Estimates from a network trained on simulations:

ML-r²SCAN predicts that SrCu2O3 in Pmmn (at 300 K) has an isotopically pure lattice thermal conductivity of 7.4 W/m-K. ML-r²SCAN gives Bi2ZnF8 in P21/c (at 300 K) an isotopically pure lattice thermal conductivity of 1.24 W/m-K. ML-r²SCAN+rVV10 predicts that K2SiTe3 in C2/c has an average lattice thermal conductivity κL at 300 K without isotope scattering (Boltzmann transport equation, r2SCAN) of 0.40 W/m-K. ML-r²SCAN predicts that Sr5Ca2Hf2Th2N10 in P-1 has an average lattice thermal conductivity κL at 300 K without isotope scattering (Boltzmann transport equation, r2SCAN) of 2.82 W/m-K. ML-r²SCAN+rVV10 gives Mg2BaP2 in Pnma (temperature: 300) an average lattice thermal conductivity κL at 300 K without isotope scattering (Boltzmann transport equation, r2SCAN) of 3.3 W/m-K. ML-r²SCAN+rVV10 predicts that In7As4P7Se3S24 in Pmm2 (at 300 K) has an isotopically pure lattice thermal conductivity of 0.77 W/m-K. ML-r²SCAN predicts that barium cadmium pyrophosphate in P-1 (at 300 K) has an isotopically pure lattice thermal conductivity of 1.27 W/m-K. ML-r²SCAN+U predicts that RhCoCa3S6 in P-1 (at 300 K) has an isotopically pure lattice thermal conductivity of 1.77 W/m-K. ML-r²SCAN predicts that MoY4SO12 in P42/mnm (at 300 K) has an isotopically pure lattice thermal conductivity of 2.85 W/m-K. ML-r²SCAN gives Pb6S4BrCl3 in C2/m an average lattice thermal conductivity κL at 300 K without isotope scattering (Boltzmann transport equation, r2SCAN) of 0.68 W/m-K. ML-r²SCAN gives CaCdNi30O32 in P4/mmm (at 300 K) an isotopically pure lattice thermal conductivity of 23.0 W/m-K. ML-r²SCAN gives HgMgBaGe in F-43m (temperature: 300) an average lattice thermal conductivity κL at 300 K without isotope scattering (Boltzmann transport equation, r2SCAN) of 0.66 W/m-K.